Q: What does ML-r2SCAN+rVV10 with HSE06 band edges give for the Re(0001)/SnO2(110) (rutile type) interface?
A: The n-type Schottky barrier height is -0.14 eV.

Task: estimate the ML-r2SCAN+rVV10 with HSE06 band edges result for the Pd(111)/Si3N4(10−10) (α-silicon nitride structure) interface.
Answer: n-type Schottky barrier height 4.43 eV

Task: estimate the ML-r2SCAN+rVV10 with HSE06 band edges result for the TiN(001)/Si2N2O(010) (sinoite type) interface.
Answer: n-type Schottky barrier height 3.71 eV

Task: estimate the ML-r2SCAN+rVV10 with HSE06 band edges result for the Rh(111)/Li3PO4(110) (lithiophosphate type) interface.
Answer: n-type Schottky barrier height 4.88 eV

Task: estimate the ML-r2SCAN+rVV10 with HSE06 band edges result for Na(110) on MgF2(101) (rutile structure).
Answer: n-type Schottky barrier height 1.58 eV

Task: estimate the ML-r2SCAN+rVV10 with HSE06 band edges result for the Rh(111)/YAlO3(100) (orthorhombic perovskite type) interface.
Answer: n-type Schottky barrier height 3.70 eV

Q: What does ML-r2SCAN+rVV10 with HSE06 band edges give for Cu(001) on Ga2O3(0001) (corundum structure)?
A: The n-type Schottky barrier height is 1.61 eV.

Task: estimate the ML-r2SCAN+rVV10 with HSE06 band edges result for Pt(111) on KCl(001) (rock salt structure).
Answer: n-type Schottky barrier height 3.73 eV

Task: estimate the ML-r2SCAN+rVV10 with HSE06 band edges result for Pt3Sn(111) on Sn-ended CaSnO3(010) (orthorhombic perovskite structure).
Answer: n-type Schottky barrier height 1.89 eV

Q: What does ML-r2SCAN+rVV10 with HSE06 band edges give for the Pt(111)/CuAlO2(01−12) (delafossite type) interface?
A: The n-type Schottky barrier height is 2.21 eV.

Task: estimate the ML-r2SCAN+rVV10 with HSE06 band edges result for Zr(0001) on LaPO4(001) (monazite structure).
Answer: n-type Schottky barrier height 2.33 eV

Task: estimate the ML-r2SCAN+rVV10 with HSE06 band edges result for the Ir(111)/WO3(010) (monoclinic tungsten trioxide type) interface.
Answer: n-type Schottky barrier height 0.07 eV

Q: What does ML-r2SCAN+rVV10 with HSE06 band edges give for the Tl(0001)/CaSnO3(001) (orthorhombic perovskite type) interface?
A: The n-type Schottky barrier height is 0.73 eV.

Q: What does ML-r2SCAN+rVV10 with HSE06 band edges give for the Ag(111)/BaWO4(101) (scheelite type) interface?
A: The n-type Schottky barrier height is 2.99 eV.

Task: estimate the ML-r2SCAN+rVV10 with HSE06 band edges result for the V(110)/KBr(110) (rock salt type) interface.
Answer: n-type Schottky barrier height 1.06 eV

Task: estimate the ML-r2SCAN+rVV10 with HSE06 band edges result for the CuPd(110)/La-ended La2SiO5(010) (X1 oxyorthosilicate type) interface.
Answer: n-type Schottky barrier height 2.89 eV

Q: What does ML-r2SCAN+rVV10 with HSE06 band edges give for the Na(110)/AlPO4(10−12) (berlinite type) interface?
A: The n-type Schottky barrier height is 1.50 eV.

Q: What does ML-r2SCAN+rVV10 with HSE06 band edges give for the Fe(110)/CaO(110) (rock salt type) interface?
A: The n-type Schottky barrier height is 1.79 eV.

Task: estimate the ML-r2SCAN+rVV10 with HSE06 band edges result for AgMg(110) on ScPO4(100) (zircon structure).
Answer: n-type Schottky barrier height 1.44 eV

Task: estimate the ML-r2SCAN+rVV10 with HSE06 band edges result for Cu(001) on TiO2(110) (brookite structure).
Answer: n-type Schottky barrier height 0.39 eV

Task: estimate the ML-r2SCAN+rVV10 with HSE06 band edges result for Nb(110) on KBr(110) (rock salt structure).
Answer: n-type Schottky barrier height 1.28 eV

Q: What does ML-r2SCAN+rVV10 with HSE06 band edges give for Cu3Au(111) on LiYF4(101) (scheelite structure)?
A: The n-type Schottky barrier height is 4.41 eV.

Task: estimate the ML-r2SCAN+rVV10 with HSE06 band edges result for the Fe(110)/Al-ended LiAlO2(101) (γ-LiAlO2 type) interface.
Answer: n-type Schottky barrier height 3.00 eV